Estimated by a model fitted to DFT

Crystal & Space group & Case & Functional & Result \\
\hline
monoclinic HfO2 & P21/c & phosphorus substituting for hafnium paired with copper at an interstitial site & ML-HSE06 & pair binding energy (P(Hf)¹⁺ + Cu(i)¹⁺ → (P(Hf)–Cu(i))²⁺, > 0 is attractive) 0.74 eV \\
alpha-Al2O3 & - & lanthanum substituting for aluminum paired with copper at an interstitial site & estimated HSE06 & pair binding energy (La(Al)⁰ + Cu(i)¹⁺ → (La(Al)–Cu(i))¹⁺, > 0 is attractive) 0.31 eV \\
CdTe & - & phosphorus substituting for tellurium paired with chromium at an interstitial site & ML-HSE06 & pair binding energy (P(Te)¹⁻ + Cr(i)²⁺ → (P(Te)–Cr(i))¹⁺, > 0 is attractive) 1.01 eV \\
HfSiO4 & I41/amd & C on O's site next to Re on Hf's site & ML-HSE06 & pair binding energy (neutral pair from neutral constituents, > 0 is attractive) 2.86 eV \\
monoclinic ZrO2 & P21/c & Ba on Zr's site next to Mo on Zr's site & ML-HSE06 & pair binding energy (Ba(Zr)²⁻ + Mo(Zr)¹⁺ → (Ba(Zr)–Mo(Zr))¹⁻, > 0 is attractive) 0.66 eV \\
wurtzite GaN & P63mc & Fe on Ga's site next to Y on Ga's site & ML-estimated HSE06 & pair binding energy (Fe(Ga)⁰ + Y(Ga)⁰ + h⁺ → (Fe(Ga)–Y(Ga))¹⁺, > 0 is attractive) 0.13 eV \\
4H-SiC & - & iron substituting for carbon paired with fluorine at an interstitial site & surrogate HSE06 & pair binding energy (neutral pair from neutral constituents, > 0 is attractive) 2.88 eV \\
2H-WSe2 & - & gallium substituting for selenium paired with a tungsten antisite on the selenium site & estimated HSE06 & pair binding energy (Ga(Se)⁰ + W(Se)⁰ → (Ga(Se)–W(Se))⁰, > 0 is attractive) 0.27 eV \\
ZrHfO4 & Pc & carbon substituting for zirconium paired with nitrogen substituting for oxygen, chemically ordered alloy & ML-predicted HSE06 & pair binding energy (C(Zr)⁴⁻ + N(O)¹⁻ → (C(Zr)–N(O))⁵⁻, > 0 is attractive) -0.15 eV \\
α-quartz SiO2 & P3221 & interstitial K next to interstitial K & ML-predicted HSE06 & pair binding energy (K(i)¹⁻ + K(i)¹⁺ → (K(i)–K(i))⁰, > 0 is attractive) 2.11 eV \\
ZnSe & - & boron substituting for zinc paired with calcium substituting for zinc & ML-HSE06 & pair binding energy (Fermi level in the middle of the gap, > 0 is attractive) 0.3 eV \\
alpha-quartz GeO2 & P3121 & zinc substituting for germanium paired with copper at an interstitial site & ML-predicted HSE06 & pair binding energy (neutral pair from neutral constituents, > 0 is attractive) 5.74 eV \\
ZnO & - & cadmium substituting for zinc paired with tin substituting for zinc & ML-HSE06 & pair binding energy (neutral pair from neutral constituents, > 0 is attractive) 0.12 eV \\
beta-Ga2O3 & - & sodium substituting for gallium paired with a gallium vacancy defect & ML-estimated HSE06 & pair binding energy (Na(Ga)⁰ + Vac(Ga)¹⁺ → (Na(Ga)–Vac(Ga))¹⁺, > 0 is attractive) 2 eV \\
Si & - & gold at a substitutional site paired with strontium at a substitutional site & ML-estimated HSE06 & pair binding energy (neutral pair from neutral constituents, > 0 is attractive) 2.11 eV \\
cubic In2O3 & - & silicon substituting for oxygen paired with titanium substituting for indium & ML-predicted HSE06 & pair binding energy (neutral pair from neutral constituents, > 0 is attractive) 1.1 eV \\